Surrogate-model predictions

When Pm-3m LaPb3(110) on R-3 Ba2BiSbO6(11-20) is calculated with ML-estimated r2SCAN+rVV10 (remark: this method failed a lab check: work of separation), the work of separation is 1.44 J m-2.
We ran ML-estimated r2SCAN+rVV10 on the D03 LaMg3 (100)/chalcopyrite CaGeN2 (001) interface (remark: this method failed a lab check: work of separation) and found that its work of separation is 2.68 J m-2.
We ran ML-estimated r2SCAN+rVV10 on the orthorhombic TiSi (110)/face-centered cubic Ag (110) interface and found that its work of separation is 2.06 J m-2.
When the tetragonal AlGaAs2 (100) [zincblende (110)]/cubic BaSnO3 (110) interface is calculated with ML-estimated r2SCAN+rVV10, the work of separation is 1.95 J m-2.
When Co(0001) on Ru-ended RuSi(111) (caesium chloride structure) is calculated with ML-estimated r2SCAN+rVV10 (remark: this method has passed no lab check, and failed one on pairs that react), the work of separation is 3.61 J m-2.
We ran ML-estimated r2SCAN+rVV10 on the rhombohedral CaPdF6 (01-12)/orthorhombic SrZnO2 (001) interface and found that its work of separation is 1.34 J m-2.
We ran ML-estimated r2SCAN+rVV10 on the cubic HfRu (110)/rhombohedral KLaTe2 (10-14) interface (remark: this method failed a lab check: work of separation) and found that its work of separation is 1.43 J m-2.
When Pb (001) deposited on Sn-ended 211 MAX-type Ti2SnC (0001) is calculated with ML-estimated r2SCAN+rVV10 (remark: this method has passed no lab check, and failed one on pairs that react), the work of separation is 1.1 J m-2.
When Mg (0001) deposited on O-ended delafossite-type PdCoO2 (0001) is calculated with ML-estimated r2SCAN+rVV10 (remark: this method has passed no lab check, and failed one on pairs that react), the work of separation is 4.76 J m-2.
We ran ML-estimated r2SCAN+rVV10 on the tetragonal Pt3Ge (101)/hexagonal Dy (0001) interface and found that its work of separation is 4.1 J m-2.
We ran ML-estimated r2SCAN+rVV10 on P4/mbm Nb3B2(110) on F-43m YNiSb(110) (remark: this method failed a lab check: work of separation) and found that its work of separation is 3.37 J m-2.
We ran ML-estimated r2SCAN+rVV10 on I4/mcm CuAl2(211) on R-3 CaSnO3(0001) (remark: this method failed a lab check: work of separation) and found that its work of separation is 0.9 J m-2.
When the monoclinic BiSe2 (100)/tetragonal MgF2 (110) interface is calculated with ML-estimated r2SCAN+rVV10, the work of separation is 0.38 J m-2.
We ran ML-estimated r2SCAN+rVV10 on Hf (0001) deposited on FeB-type TiB (210) (remark: this method has passed no lab check, and failed one on pairs that react) and found that its work of separation is 3.94 J m-2.
We ran ML-estimated r2SCAN+rVV10 on Ga (010) deposited on FeB-type TiB (210) (remark: this method has passed no lab check, and failed one on pairs that react) and found that its work of separation is 2.89 J m-2.
We ran ML-estimated r2SCAN+rVV10 on the face-centered cubic Ag (100)/β-NaN3 (11-20) interface (remark: this method failed a lab check: work of separation) and found that its work of separation is 0.45 J m-2.
We ran ML-estimated r2SCAN+rVV10 on Cmcm ScGe2(010) on Im-3m Nb(110) and found that its work of separation is 4.36 J m-2.
We ran ML-estimated r2SCAN+rVV10 on Im-3m Na(110) on Cc Cu2SiS3(010) (remark: this method failed a lab check: work of separation) and found that its work of separation is 1.19 J m-2.
When the rhombohedral PdCoO2 (0001)/chalcopyrite AgGaTe2 (101) interface is calculated with ML-estimated r2SCAN+rVV10 (remark: this method failed a lab check: work of separation), the work of separation is 2.65 J m-2.
When P-3m1 Zr5Te6(11-20) on Fm-3m AgBr(111) is calculated with ML-estimated r2SCAN+rVV10 (remark: this method failed a lab check: work of separation), the work of separation is 1.19 J m-2.
When the hexagonal LiPd (0001)/monoclinic Pt6Si5 (001) interface is calculated with ML-estimated r2SCAN+rVV10, the work of separation is 3.15 J m-2.
When the orthorhombic V3B4 (112)/orthorhombic Pt2Ge3 (001) interface is calculated with ML-estimated r2SCAN+rVV10, the work of separation is 2.45 J m-2.
We ran ML-estimated r2SCAN+rVV10 on the rhombohedral RbPrSe2 (10-11)/cubic CaF2 (111) interface and found that its work of separation is 0.27 J m-2.
We ran ML-estimated r2SCAN+rVV10 on the hexagonal Re (0001)/trigonal GeO2 (01-11) interface (remark: this method failed a lab check: work of separation) and found that its work of separation is 2.97 J m-2.